Estimated by a model fitted to DFT

Calculations on the Y–Na complex (Y_Hf–Na_i) in baddeleyite-type HfO2 with ML-HSE06 (remark: shallow levels aren't counted) yield a (0/−) defect level above the top of the valence band of 5.65 eV.
Calculations on the Ge–vacancy complex (Ge_Si–V_Si) in 3C-SiC with ML-predicted HSE06 (remark: shallow levels aren't counted) yield a (+/0) defect level above the top of the valence band of 0.06 eV.